Surrogate-model predictions

cubic ZnTe(110) covered by hexagonal Nb3Se4(10-10) by surrogate r2SCAN+rVV10 (remark: this method failed a lab check: work of separation) -> work per unit area to separate the interface into two free surfaces 0.7 J m-2
tetragonal SrO2(001) covered by fcc Cu(100) by surrogate r2SCAN+rVV10 (remark: this method failed a lab check: work of separation) -> work per unit area to separate the interface into two free surfaces 2.78 J m-2
Immm V3B4(001) on F-43m GaSb(100) by surrogate r2SCAN+rVV10 (remark: this method failed a lab check: work of separation) -> work per unit area to separate the interface into two free surfaces 2.84 J m-2
B1 NdTe(100) covered by rhombohedral Ni3Se2(10-11) by surrogate r2SCAN+rVV10 -> work per unit area to separate the interface into two free surfaces 1.29 J m-2
hexagonal Hf5Ge3(0001) covered by hexagonal Mg(10-10) by surrogate r2SCAN+rVV10 -> work per unit area to separate the interface into two free surfaces 2.14 J m-2
Th3P4-type Th3Sb4(110) covered by NaCl-type KI(110) by surrogate r2SCAN+rVV10 -> work per unit area to separate the interface into two free surfaces 0.52 J m-2
cubic GaN(100) covered by hexagonal Re(10-10) by surrogate r2SCAN+rVV10 (remark: this method failed a lab check: work of separation) -> work per unit area to separate the interface into two free surfaces 4.96 J m-2
tetragonal Ag2BaGeS4(100) covered by orthorhombic RuB2(100) by surrogate r2SCAN+rVV10 (remark: this method failed a lab check: work of separation) -> work per unit area to separate the interface into two free surfaces 1.46 J m-2
C2/m NbAs2(001) on Cmcm TaB(111) by surrogate r2SCAN+rVV10 -> work per unit area to separate the interface into two free surfaces 3.88 J m-2
Ta-ended tungsten carbide-type TaN(10−12) with a Ca(111) overlayer by surrogate r2SCAN+rVV10 (remark: this method has passed no lab check, and failed one on pairs that react) -> reversible work per unit area to separate the interface into two free surfaces 2.11 J m-2
cubic K2O(111) covered by hexagonal Al5C3N(0001) by surrogate r2SCAN+rVV10 -> work per unit area to separate the interface into two free surfaces 0.37 J m-2
cubic Ir(100) covered by hexagonal Tc(0001) by surrogate r2SCAN+rVV10 -> work per unit area to separate the interface into two free surfaces 5.87 J m-2
rhombohedral BaGeF6(11-20) covered by monoclinic Pt6Si5(001) by surrogate r2SCAN+rVV10 (remark: this method failed a lab check: work of separation) -> work per unit area to separate the interface into two free surfaces 0.39 J m-2
hexagonal Mo2GaC(0001) covered by tetragonal SrGa4(101) by surrogate r2SCAN+rVV10 -> work per unit area to separate the interface into two free surfaces 3.67 J m-2
rhombohedral Ni3Se2(01-12) covered by γ-Ni(110) by surrogate r2SCAN+rVV10 -> work per unit area to separate the interface into two free surfaces 3.4 J m-2
hexagonal ScB2(0001) covered by delafossite PtCoO2(01-12) by surrogate r2SCAN+rVV10 -> work per unit area to separate the interface into two free surfaces 4.44 J m-2
P63/mmc Ta3AlC2(0001) on Cmcm Nb2B3(010) by surrogate r2SCAN+rVV10 -> work per unit area to separate the interface into two free surfaces 4.62 J m-2
cubic C(111) covered by tetragonal VNi3(112) by surrogate r2SCAN+rVV10 (remark: this method failed a lab check: work of separation) -> work per unit area to separate the interface into two free surfaces 5.75 J m-2
monoclinic As2Te3(001) covered by monoclinic Bi2O3(10-1) by surrogate r2SCAN+rVV10 -> work per unit area to separate the interface into two free surfaces 0.28 J m-2
Fm-3m ZrC(100) on I4/mcm W5Si3(100) by surrogate r2SCAN+rVV10 -> work per unit area to separate the interface into two free surfaces 3.28 J m-2
hexagonal AlB2(10-11) covered by cubic CoSi(110) by surrogate r2SCAN+rVV10 -> work per unit area to separate the interface into two free surfaces 2.39 J m-2
cubic FeS2(100) covered by orthorhombic InS(100) by surrogate r2SCAN+rVV10 -> work per unit area to separate the interface into two free surfaces 0.63 J m-2
cubic Y2O3(110) covered by Mn5Si3-type Ti5Si3(10-10) by surrogate r2SCAN+rVV10 (remark: this method failed a lab check: work of separation) -> work per unit area to separate the interface into two free surfaces 2.22 J m-2
I4/mmm TaNi2(110) on Fm-3m Al(111) by surrogate r2SCAN+rVV10 -> work per unit area to separate the interface into two free surfaces 3.76 J m-2
rhombohedral RbYS2(10-14) covered by TaN(11-20) (P-62m) by surrogate r2SCAN+rVV10 (remark: this method failed a lab check: work of separation) -> work per unit area to separate the interface into two free surfaces 0.78 J m-2
trigonal Ni2In3(10-10) covered by CdI2-type PdTe2(0001) by surrogate r2SCAN+rVV10 -> work per unit area to separate the interface into two free surfaces 1.44 J m-2
rhombohedral NaInS2(10-14) covered by tetragonal Mo2B(001) by surrogate r2SCAN+rVV10 (remark: this method failed a lab check: work of separation) -> work per unit area to separate the interface into two free surfaces 2.59 J m-2
rhombohedral Bi2Te2Se(0001) covered by cubic GaP(111)B by surrogate r2SCAN+rVV10 -> work per unit area to separate the interface into two free surfaces 0.42 J m-2
I4/mmm WSi2(101) on Pm-3m LuMg(100) by surrogate r2SCAN+rVV10 -> work per unit area to separate the interface into two free surfaces 3.47 J m-2
chalcopyrite MgGeP2(001) covered by cubic SrTl(100) by surrogate r2SCAN+rVV10 (remark: this method failed a lab check: work of separation) -> work per unit area to separate the interface into two free surfaces 2.28 J m-2
hexagonal YB2(10-11) covered by orthorhombic Nb2C(100) by surrogate r2SCAN+rVV10 -> work per unit area to separate the interface into two free surfaces 3.75 J m-2
tetragonal MoB(001) covered by hexagonal LiPd(0001) by surrogate r2SCAN+rVV10 -> work per unit area to separate the interface into two free surfaces 3.02 J m-2